UTcC2 (space group R-3c)
functional: ML-r2SCAN, from the Fermi surface
mean plasma frequency: 2.24 eV

OTaZr (space group Pnma)
functional: ML-r²SCAN
free-carrier plasma frequency: 3.64 eV

Mn$_{2}$Pd$_{3}$Pt$_{3}$ (space group Pmmm)
functional: ML-r²SCAN
free-carrier plasma frequency: 5.13 eV

Sc5Ir6In (space group Immm)
functional: ML-r²SCAN
free-carrier plasma frequency: 2.09 eV

OTaZr$_{3}$ (space group Pm-3m)
functional: ML-r²SCAN
free-carrier plasma frequency: 4.77 eV

Cu$_{13}$Si$_{2}$ (space group Cmcm)
functional: ML-r²SCAN
free-carrier plasma frequency: 5.82 eV

BaAg6Sn4 (space group P-6m2)
functional: ML-r²SCAN
free-carrier plasma frequency: 4.57 eV

BaY4Zn5 (space group P4/mmm)
functional: ML-r²SCAN
free-carrier plasma frequency: 3.48 eV

NiRh$_{4}$Zn (space group C2/m)
functional: ML-r²SCAN
free-carrier plasma frequency: 4.20 eV

Mg3N11 (space group Immm)
functional: ML-r²SCAN
free-carrier plasma frequency: 2.02 eV

AlSi$_{3}$Sr$_{2}$ (space group Imm2)
functional: ML-r²SCAN
free-carrier plasma frequency: 4.06 eV

barium monofluoride (BaF) (space group Fddd)
functional: ML-r²SCAN
free-carrier plasma frequency: 1.33 eV

AgAuMo$_{4}$Sr$_{2}$ (space group F-43m)
functional: ML-r²SCAN
free-carrier plasma frequency: 3.39 eV

CaPdZn (space group Pnma)
functional: ML-r²SCAN
free-carrier plasma frequency: 4.77 eV

CaAu3 (space group Pm-3m)
functional: ML-r²SCAN
free-carrier plasma frequency: 6.85 eV

BaGaIr$_{2}$P (space group P4/nmm)
functional: ML-r²SCAN
free-carrier plasma frequency: 3.74 eV